Estimated by a model fitted to DFT

| compound | functional | remark | work of separation [J/m²] |
|---|---|---|---|
| Pnma Ni<sub>2</sub>Si(100) grown on P6<sub>3</sub>/mmc Tl(10-10) | ML-estimated r²SCAN+rVV10 | - | 1.95 |
| Fd-3m HfMo<sub>2</sub>(111) grown on P4<sub>2</sub>/mnm GeO<sub>2</sub>(101) | ML-estimated r²SCAN+rVV10 | this method failed a lab check: work of separation | 5.34 |
| C2/m TaTe2(20-1) on F-43m BP(111)A | ML-estimated r²SCAN+rVV10 | this method failed a lab check: work of separation | 0.57 |
| P2/c LuTaO<sub>4</sub>(010) grown on R-3m RbLuO<sub>2</sub>(10-14) | ML-estimated r²SCAN+rVV10 | - | 0.93 |